Values estimated by a neural network for real and hypothetical materials (not simulated directly)

La5AgZn4 (#123)
functional: ML-DFT (r2SCAN)
elastic constant (C33): 69 GPa